Crystal  Theory  Remark  Density (d) [g cm⁻³]
glassy Ta–B–N (56 at.% Ta, 37 at.% B and 7 at.% N)  ML-r²SCAN  a learned potential made the glass  13.79
glassy Mg–Si–Se (5 at.% Mg, 11 at.% Si and 84 at.% Se)  ML-r2SCAN+rVV10  a learned potential made the glass  3.90
glassy tantalum lanthanum aluminum oxide (La/(Ta+La+Al) = 0.31, Al/(Ta+La+Al) = 0.25)  ML-r2SCAN+rVV10  a learned potential made the glass  6.61
amorphous Fe37As12Te51  ML-r2SCAN+rVV10  a learned potential made the glass  5.82
glassy germanium hafnium lanthanum oxide (Hf/(Ge+Hf+La) = 0.27, La/(Ge+Hf+La) = 0.24)  ML-r2SCAN+rVV10  a learned potential made the glass  6.12
amorphous Hf78Nb12Ti10 oxide  ML-r2SCAN+rVV10  a learned potential made the glass  8.36
glassy As–Se–S (6 at.% As, 80 at.% Se and 14 at.% S)  ML-r2SCAN+rVV10  a learned potential made the glass  3.92
amorphous Co66Al34 oxide  ML-r2SCAN+rVV10  a learned potential made the glass  4.69
glassy Ti–Ni–N (76 at.% Ti, 13 at.% Ni and 11 at.% N)  ML-r²SCAN  a learned potential made the glass  5.11
amorphous Al45S26Se29  ML-r2SCAN+rVV10  a learned potential made the glass  3.18
glassy Sb–B–Se (26 at.% Sb, 11 at.% B and 63 at.% Se)  ML-r2SCAN+rVV10  a learned potential made the glass  4.77
melt-quenched amorphous Co–Ti–Ta–Fe (77 at.% Co, 9 at.% Ti, 8 at.% Ta and 6 at.% Fe)  ML-r²SCAN  a learned potential made the glass  9.41